compound  space group  theory  remark  result
interface between Al3Sc(111) and Mo2C(111) (ζ-Fe2N structure)  -  ML-r2SCAN+rVV10  this method failed a lab check  work of separation 3.15 J/m²
β-Al0.5In0.25Ga1.25O3/β-(Al0.375Ga0.625)2O3 (substrate: β-Al0.75Ga1.25O3(−201))  -  an ML model of a dielectric-dependent hybrid+SOC  this method failed a lab check  electron barrier from the first layer into the second 0.37 eV
glassy Te18.5Sc9.1Y8.7O63.7  -  an ML model of a learned potential  -  density 4.64 g/cm³
La7In3Fe2Te11  P-62m  ML-r2SCAN, from the Fermi surface  -  mean plasma frequency 0.91 eV